Estimates from a network trained on simulations.

formula; space group; system; theory; remark; result
PdAs2 contact on O-terminated diamond (100); -; -; ML-r²SCAN with HSE06 band edges; this method failed a lab check; Schottky barrier to the conduction band 3.0 eV
cubic YB12 (110)/monoclinic Gd3BiO3 (20-1) Schottky contact; -; -; ML-r²SCAN+rVV10 with HSE06 band edges; "this method failed a lab check; 4f levels left out"; Schottky barrier to the conduction band 1.0 eV
ML arsenene in contact with Ag (110); -; -; ML-r²SCAN+rVV10; -; unrelaxed W_sep 0.8 J m-2
amorphous Al1O0.91N0.39 on monolayer WSe2; -; -; ML-r²SCAN with hybrid band edges; "a learned potential made the glass; this method failed a lab check"; ΔEc (Al1O0.91N0.39 relative to WSe2) 1.1 eV
Cs2KRhF6; C2; -; ML-HSE06; -; high-frequency dielectric constant ε∞ 2.3
nickel (Ni); Fm-3m; isolated V solute atom; ML-r2SCAN; -; E_sol relative to the pure solute element -0.9 eV
cubic YSb (100) grown on tetragonal Bi2O2Se (112); -; -; ML-r²SCAN+rVV10; this method failed a lab check; work of separation 1.0 J m-2
TlTaO3; Pm-3m; (210) facet; ML-r2SCAN; -; IP 5.5 eV